Calculated results with some random noise added

Compound, Space group, System, Method, Charge-state transition level (2+/+) referenced to the VBM [eV]
rhombohedral LaAlO3, R-3c, Mg on Al's site, approximate HSE06 hybrid DFT, -0.24